Values estimated by a neural network for materials that may not exist (not calculations).

We ran ML-DD-RSH-CAM with spin-orbit coupling on HgMn2F6 [P-3m1] and found that its estimated VBM–CBM gap is 4.91 eV.
We ran ML-HSE06 on LaLi8O10Rh3 [I-42m, no. 121] and found that its estimated VBM–CBM gap is 2.61 eV.
When Br5KPb2 [P2_1/c, no. 14] is calculated with ML-HSE06, the estimated VBM–CBM gap is 3.98 eV.
We ran ML-HSE06 on Cl2F4H4O3Se2 [P-1, no. 2] and found that its estimated VBM–CBM gap is 4.92 eV.
When B2Ni15Sn6Sr3 [R3m, no. 160] is calculated with ML-HSE06, the estimated VBM–CBM gap is 0.00 eV.
When BaF5IPb2 [P4/nmm, no. 129] is calculated with ML-HSE06, the estimated VBM–CBM gap is 3.78 eV.
We ran ML-HSE06 on As2Br18Fr3K3Sb2 [P3, no. 143] and found that its estimated VBM–CBM gap is 2.53 eV.
We ran ML-HSE06 on BaSrCuNiSn3S2 [P21/m] and found that its estimated VBM–CBM gap is 0.00 eV.